Machine-learning estimates, not calculations

* Fm-3m PtSn2(110) on Fm-3m Pb(100): surrogate r2SCAN+rVV10 work of separation 1.01 J/m²
* I4/mcm Mo5Ge3(101) on P-62m Pd2Si(11-21): surrogate r2SCAN+rVV10 work of separation 3.46 J/m²
* LaPt2(111) covered by YGe3(010): surrogate r2SCAN+rVV10 work of separation 2.82 J/m²
* Fd-3m ZrMo2(111) on R-3c Al2O3(0001): surrogate r2SCAN+rVV10 (remark: this method failed a lab check: work of separation) work of separation 2.44 J/m²